Surrogate-model predictions

formula  functional  remark  work of separation [J/m²]
I4/mmm In(101) on P63/mmc Ta2GaC(0001)  ML-estimated r²SCAN+rVV10  -  3.2
orthorhombic Cr3C2 (001)/hexagonal ZnO (11-20) interface  ML-estimated r²SCAN+rVV10  this method failed a lab check: work of separation  2.8